| formula | symmetry | system | theory | isotopically pure average lattice thermal conductivity at 300 K (r2SCAN, BTE) [W/mK] |
|---|---|---|---|---|
| Ba$_{11}$Nd$_2$Co$_4$Ge$_6$O$_{32}$ | R3m, #160 | temperature: 300 | ML-r²SCAN | 1.16 |